Estimates for ideal, clean interfaces

Pb(111) on CdF2(111) (fluorite structure); ML-r²SCAN+rVV10 (remark: this method failed a lab check: a work of adhesion's change between two substrates); work of separation: 0.57 J/m²
Pd3Sn(111)/SnNb2O6(100); ML-r²SCAN+rVV10 (remark: this method failed a lab check: work of separation); work of separation: 1.06 J/m²
NiSi(001)/NaBr(100); ML-r²SCAN+rVV10 (remark: this method failed a lab check: work of separation); work of separation: 0.39 J/m²
PdS2(001)/SiS2(010); ML-r²SCAN+rVV10; work of separation: 0.28 J/m²